# Learned estimates of DFT results for real and hypothetical materials

YV₂Ni₉ in #123 / ML-DFT-r2SCAN / elastic modulus c44 98.6 GPa
Rb3CeSc2S6 in C2/m / ML-r2SCAN+rVV10 / elastic modulus c44 29.2 GPa